Properties predicted by machine learning for possibly hypothetical materials

## monoclinic Sr3ZnGeO6 (P2_1, No. 4)
ML-r²SCAN results
bulk modulus: 88 GPa

## K4Ba10FeNb15O50 (P2/m)
ML-r²SCAN results
bulk modulus: 131 GPa

## trigonal Ca2PaNpO8 (P-3m1, No. 164)
ML-r²SCAN results
bulk modulus: 134 GPa

## triclinic ZnPo2Te3Ru2W (P-1, No. 2)
ML-LDA results
bulk modulus: 86 GPa

## cubic Li3Al27Pd8 (Im-3m, No. 229)
ML-r²SCAN results
bulk modulus: 105 GPa

## monoclinic PbCeF6 (P2/c, No. 13)
ML-r²SCAN results
bulk modulus: 56 GPa

## Remeika phase La3Co4Sn13
ML-r²SCAN results
bulk modulus: 80 GPa

## AgC6O2N2H5S (P21/c)
ML-r²SCAN results
bulk modulus: 19.2 GPa